Task: estimate the ML-r²SCAN result for a (20-1)-oriented surface of sodium peroxide (C2/m) (from the bulk band edges).
Answer: ionization energy 3.00 eV

Q: What does ML-HSE give for a (100)-oriented surface of Dy2MnPtO6 (P21/c) (from the bulk band edges) (remark: 4f levels left out)?
A: The ionization energy is 4.81 eV.

Q: What does ML-r2SCAN+rVV10 give for a (010)-oriented surface of Zn(H2SO4)2(HSO4)2 (P-1) (from the bulk band edges)?
A: The ionization energy is 8.76 eV.

Task: estimate the ML-HSE result for the (11-20) surface of Ag3CuO2 (R-3m) (from the bulk band edges).
Answer: ionization energy 5.27 eV

Q: What does ML-HSE give for a (11-1)-oriented surface of cupric oxide (C2/c) (from the bulk band edges)?
A: The ionization energy is 6.38 eV.

Task: estimate the ML-r²SCAN result for a (01-18)-oriented surface of CaGa2As2 (R-3m) (from the bulk band edges).
Answer: ionization energy 3.07 eV

Task: estimate the ML-HSE result for a (012)-oriented surface of Li2TiN2 (Ibca) (from the bulk band edges).
Answer: ionization energy 4.27 eV

Q: What does ML-r²SCAN give for the (100) surface of La2GeS4 (Pnma) (from the bulk band edges)?
A: The ionization energy is 5.39 eV.

Task: estimate the ML-HSE result for the (001) surface of LiSH (P4/nmm) (from the bulk band edges).
Answer: ionization energy 6.02 eV

Q: What does ML-HSE give for a (010)-oriented surface of Ag2Ir4O11 (P-1) (from the bulk band edges)?
A: The ionization energy is 6.44 eV.

Q: What does ML-HSE give for the (10-10) surface of Fr2Li2SiO4 (P63) (from the bulk band edges)?
A: The ionization energy is 4.05 eV.

Q: What does ML-r²SCAN give for the (111) surface of Lu3BiO6 (Ia-3) (from the bulk band edges)?
A: The ionization energy is 4.93 eV.

Q: What does ML-r2SCAN+rVV10 give for the (100) surface of NaAlSe2 (C2/c) (from the bulk band edges)?
A: The ionization energy is 5.61 eV.

Task: estimate the ML-r2SCAN+U+rVV10 result for a (110)-oriented surface of Rb2MoBr6 (C2/m) (from the bulk band edges).
Answer: ionization energy 6.37 eV

Q: What does ML-HSE give for a (10-1)-oriented surface of tricalcium uranate (P21/c) (from the bulk band edges)?
A: The ionization energy is 6.96 eV.

Q: What does ML-r²SCAN give for the (011) surface of La2MgPtO6 (P21/c) (from the bulk band edges)?
A: The ionization energy is 3.64 eV.